# Learned estimates of DFT results for known or invented materials (not calculations)

ML-r2SCAN gives a Pd contact on Ge (001) an interface energy of -2.51 J m-2.
ML-r2SCAN gives a (11-1) slab of FeLi3Si2O7 (P2_1) an ionization potential of 5.80 eV.
ML-r2SCAN, with PBEsol+U's ε∞ gives Ag3Na5S4 (P4_12_12) an ε_s of 9.1.
ML-r2SCAN+rVV10 gives Eu3Ge2As4 (P2_1/c) a bulk modulus B of 52 GPa.
ML-r2SCAN gives TaLaNaRbO5 (R3) an ε_s of 13.7.
ML-r2SCAN+rVV10 gives Sn2LaTl2Cs2S9 (P-1) an average lattice thermal conductivity κ_L at 300 K without isotope scattering (Boltzmann transport equation, r2SCAN) of 0.42 W/m-K.
ML-r2SCAN predicts that Ta3Te (R-3m) has a formation energy from the elements of -0.06 eV atom⁻¹.
ML-r2SCAN with HSE06's shift gives a-GaSbTeSe (atomic ratio Ga:Sb:Te:Se = 11:16:21:52) (remark: a learned potential made the glass; this method failed a lab check) a predicted optical band gap (Tauc) of 0.95 eV.
ML-r2SCAN predicts that Sn3Ag26Cu10Ca6 (P-3m1) has a bulk modulus B of 83 GPa.
ML-r2SCAN+rVV10 with HSE06 band edges predicts that a substitutional iron impurity at the palladium site in palladium selenite (C2/m) (remark: further charges may be stable) has a (0/+) charge transition level above the VBM of 0.69 eV.
ML-r2SCAN gives Ba2ZrAl2In9Rh4 (Amm2) a formation energy from the elements of -0.56 eV atom⁻¹.
ML-r2SCAN gives Nb2Si2MoAsO11 (P21) an ε_∞ of 4.71.